# ML estimates for known or invented materials

Compound  Space group  Case  Theory  Remark  Result
AgAl3As2Te2  C2  -  ML-r2SCAN and r2SCAN+rVV10  -  electronic part of the relative permittivity (ε_el) 8.3
Ac2Ti3O9  P-3m1  -  ML-r2SCAN  -  rigidity modulus 111 GPa
Co2P2O7  P-1  -  ML-r2SCAN+U  without LO-TO splitting  maximum zone-center phonon frequency (no LO-TO splitting) 1173 1/cm
Pt5Ga3/3C-SiC(001) interface  -  -  ML-r2SCAN with HSE06 band edges  this method failed a lab check  φ_Bn 0.73 eV
Pr4Mn8GeZn3C4  Pm  -  ML-PBEsol  4f levels left out  estimated bandgap energy 0.00 eV
BaMgPoS6  P312  -  ML-r2SCAN  -  electron effective mass 0.70 m_e
amorphous Al2O3-doped PbO (9.9 mol% Al2O3)  -  -  ML-r2SCAN+rVV10  a learned potential made the glass  formation energy per atom (E_form) -1.59 eV/atom
LuBi2O4Cl  P4/mmm  (102) surface, from the bulk band edges  ML-HSE06  -  ionisation energy 6.42 eV
Cu2Fe2O5  C2/m  -  ML-r2SCAN+U  -  bulk modulus K 147 GPa
CoCr2O4(100) (Fd-3m)/GeTe(11-20) (R3m) heterointerface  -  -  ML-r2SCAN+rVV10 with HSE06 band edges  -  valence band offset (CoCr2O4 relative to GeTe) -1.96 eV
Cd2ZnSe2S  Cm  substitutional Mg impurity at the Cd site  an ML model of the study of a defect (r2SCAN, against HSE06's band edges, with one trapped carrier's self-interaction removed)  further charges may be stable  defect formation enthalpy at mid-gap E_F under the growth conditions most favourable to the defect 0.08 eV
Co(0001) coating on tugarinovite-type MoO2(−101)  -  -  ML-r2SCAN+rVV10  this method failed a lab check  separation work 1.87 J/m²
InPO4(112) (Cmcm) with a TiAl(001) (P4/mmm) overlayer  -  -  ML-r2SCAN+rVV10 with HSE06 band edges  this method failed a lab check  φ_Bn 0.66 eV
K3TlAu2S6  C2/m  -  ML-HSE06  -  estimated bandgap energy 1.90 eV
Pd12Au6Sn  R-3  -  ML-r2SCAN  -  ΔH_f -0.16 eV/atom
Si0.75Ge0.25/Si0.8125Ge0.1875 interface on Si(001)  -  -  ML-HSE06 + spin-orbit coupling  this method failed a lab check  conduction band offset (Si0.8125Ge0.1875 relative to Si0.75Ge0.25) -0.02 eV